BaInH5 in Pbcm, absolute temperature 300 K; ML-DFT-r2SCAN; κL (isotopically pure) 1.8 W/(m·K)
Ba4Y2In4O13 in R32; ML-r²SCANh; electronic dielectric constant 3.8
Pa-3 MgSe2(100) on Cmc21 ZrGeTe4(010); ML-r²SCAN+rVV10 (remark: this method failed a lab check); W_sep 0.3 J/m²
TmPt in P63/mmc; ML-DFT-PBEsol (remark: 4f levels left out); predicted band-gap energy 0.0 eV